Estimates from a network trained on simulations for possibly hypothetical materials.

Bi2Sb4Mo3O15 (space group C2/m) by ML-DFT-r2SCAN → predicted band gap 0.48 eV